Surrogate-model predictions (not calculations):

Ca2Ni(CO3)3 [P212121], (101) surface by ML-r²SCAN => surface energy 0.64 J/m²
titanium ruthenium oxide (TiRuO4) [Pmm2], (110)-oriented surface by ML-r²SCAN+rVV10 => surface energy 1.41 J/m²